Estimated by a model fitted to DFT

With ML-estimated r2SCAN+rVV10, we obtain for a cubic LaMg$_2$(100)/chalcopyrite-type ZnSnSb$_2$(100) junction (remark: this method failed a lab check: work of separation) a work of separation W$_{sep}$ of 2.17 J m-2. With ML-estimated r2SCAN+rVV10, we obtain for a tetragonal Ta$_2$Ni(101)/cubic AuZn(100) junction a work of separation W$_{sep}$ of 3.96 J m-2.